Estimated by a model fitted to DFT

Task: estimate the ML-predicted r2SCAN+rVV10 result for a P6$_{3}$/mmc Re(10$\bar{1}$0)/Cmcm ZrSi(001) stack.
Answer: work of separation 4.06 J/m²